{"formula": "interface of GaAs₁₋ₓPₓ (x = 0.875) with InₓAl₁₋ₓP (x = 0.5) (substrate: GaAs(001))", "xc": "ML-HSE06 with spin–orbit coupling", "remark": "this method failed a lab check", "ΔEc (In₀.₅Al₀.₅P relative to GaAs₀.₁₂₅P₀.₈₇₅) [eV]": 0.05}
{"formula": "Ag₂TeNO", "sg": "Cm", "xc": "ML-r²SCAN+rVV10", "rigidity modulus [GPa]": 10.1}
{"formula": "BiMn₂Se₄", "sg": "Cmcm", "xc": "ML-r2SCAN meta-GGA", "αV/3 at 300 K [10⁻⁶/K]": 17.3}
{"formula": "Ca(BrO₃)₂", "sg": "Fdd2", "case": "(100) facet", "xc": "an ML model of the study of adsorption in HSE06 (starting from r²SCAN's structures)", "OH adsorption energy (HSE06) [eV]": 2.09}
{"formula": "Zn₃In₂Se₆", "sg": "R3", "case": "Mg-for-Zn substitution", "xc": "ML-r²SCAN+rVV10 with HSE06 band edges", "remark": "further charges may be stable", "trap level Et − Ev (1−/0) [eV]": 2.32}
{"formula": "Na₂MgGeS₄", "sg": "I4̄", "xc": "ML-r²SCAN and r²SCAN+rVV10", "ε(0)": 7.2}
{"formula": "Mo (100)/ZnSiO₃ (100) interface", "xc": "ML-r²SCAN+rVV10 with HSE06 band edges", "remark": "this method failed a lab check", "electron Schottky barrier [eV]": 1.16}
{"formula": "MnTi₂O₃", "sg": "Cm", "xc": "ML-r2SCAN meta-GGA", "bulk elastic modulus [GPa]": 177}
{"formula": "La₂Nd₄Se₃O₆", "sg": "P1̄", "xc": "ML-r2SCAN meta-GGA", "ε(0)": 18.0}
{"formula": "ZnNi₉S₁₀", "sg": "P1̄", "case": "(22̄1) facet", "xc": "ML-r²SCAN+U", "ionization potential [eV]": 5.51}
{"formula": "ScV₂In", "sg": "Fm3̄m", "case": "(331) facet", "xc": "ML-r²SCAN+rVV10", "work function Φ [eV]": 3.84}
{"formula": "YMnInO₅", "sg": "P4/nmm", "xc": "ML-r²SCAN+U", "hole effective mass [m_0]": 2.21}
{"formula": "Ba2OsN4", "sg": "P21/m", "xc": "ML-r2SCAN meta-GGA", "isotopically pure average lattice thermal conductivity at 300 K (r2SCAN, BTE) [W/(m K)]": 1.99}
{"formula": "P-62m Pd2Ge(11-21) on P-4m2 InGaSb2(100) [zincblende (110)]", "xc": "ML-r²SCAN+rVV10", "remark": "this method failed a lab check", "work of separation [J m-2]": 1.42}
{"formula": "Hf₆TeGaB₂", "sg": "Fm3̄m", "xc": "ML-r2SCAN meta-GGA", "predicted bandgap [eV]": 0.00}
{"formula": "AlInAs₂ (100) [zincblende (110)] covered by Rb₂Se₃ (110), fit 2", "xc": "ML-r²SCAN+rVV10", "remark": "this method failed a lab check", "work of separation [J m-2]": 0.43}
{"formula": "MgGeAs₂ (001) covered by Mg (0001)", "xc": "ML-r²SCAN+rVV10", "remark": "this method failed a lab check", "work of separation [J m-2]": 1.41}
{"formula": "C₈H₁₀Tl₄O₁₃", "sg": "C2", "xc": "ML-r²SCAN+rVV10", "heat of formation [eV per atom]": -0.90}
{"formula": "YGe/SiGe (100)", "xc": "ML-r2SCAN meta-GGA", "interfacial energy per unit area (γ_int) [J m-2]": 0.75}
{"formula": "Tc/amorphous HfO₂ gate stack", "xc": "ML-r2SCAN meta-GGA", "remark": "a learned potential made the glass; this method failed a lab check", "effective work function [eV]": 4.08}
{"formula": "Fm-3m YSb(100) on P4/nmm SmSF(001)", "xc": "ML-r²SCAN+rVV10", "remark": "this method failed a lab check", "work of separation [J m-2]": 0.79}
{"formula": "AuAlS₂", "sg": "Cmme", "case": "Ag-for-Al substitution", "xc": "ML-DD-RSH-CAM", "remark": "further charges may be stable", "trap level Et − Ev (0/1+) [eV]": 0.01}
{"formula": "CaLaIn₄Bi₂", "sg": "Cmcm", "xc": "ML-r²SCAN+rVV10", "heat of formation [eV per atom]": -0.51}
{"formula": "Sc₂Ti₃Ge₄", "sg": "C2/m", "case": "(221̄) facet", "xc": "ML-r²SCAN+rVV10", "work function Φ [eV]": 4.15}